{"compound": "K(110) on Pt-ended PtCoO2(0001) (delafossite structure)", "method": "ML-r²SCAN+rVV10", "remark": "this method failed a lab check", "work of separation W_sep [J m⁻²]": 2.13}
{"compound": "scheelite-type SrMoO₄ (001) with a CoAl (110) overlayer", "method": "ML-r²SCAN+rVV10", "remark": "this method failed a lab check", "work of separation W_sep [J m⁻²]": 0.82}
{"compound": "rock salt-type NaCl (001) with a Mg (0001) overlayer", "method": "ML-r²SCAN+rVV10", "remark": "this method failed a lab check", "work of separation W_sep [J m⁻²]": 0.19}
{"compound": "zircon-type YVO₄ (110) with a Fe (110) overlayer", "method": "ML-r²SCAN+rVV10", "remark": "this method failed a lab check", "work of separation W_sep [J m⁻²]": 1.43}
{"compound": "Bi(0001) on Si3N4(0001) (α-silicon nitride structure)", "method": "ML-r²SCAN+rVV10", "remark": "this method failed a lab check", "work of separation W_sep [J m⁻²]": 0.44}
{"compound": "Cu3Au(111) on IrO2(100) (rutile structure)", "method": "ML-r²SCAN+rVV10", "remark": "this method failed a lab check", "work of separation W_sep [J m⁻²]": 2.34}
{"compound": "MnP-type NiGe (011) with a Cu (111) overlayer", "method": "ML-r²SCAN+rVV10", "remark": "this method failed a lab check", "work of separation W_sep [J m⁻²]": 2.51}
{"compound": "orthorhombic perovskite-type NaTaO₃ (010) with a Tl (0001) overlayer", "method": "ML-r²SCAN+rVV10", "remark": "this method failed a lab check", "work of separation W_sep [J m⁻²]": 0.40}